Machine-learning estimates, not calculations

| Crystal | Symmetry | Case | Theory | Remark | Result |
|---|---|---|---|---|---|
| 3C-SiC | - | Al atom occupying a Si site next to F on the C site | ML-estimated HSE06 | shallow levels aren't counted | location of ε(+2/+1) above the valence band edge 1.45 eV |
| wurtzite GaN | P63mc | substitutional Nb on the Ga sublattice paired with a vacant N site | ML-HSE06 | shallow levels aren't counted | 0/-1 thermodynamic level (from VBM) 3.06 eV |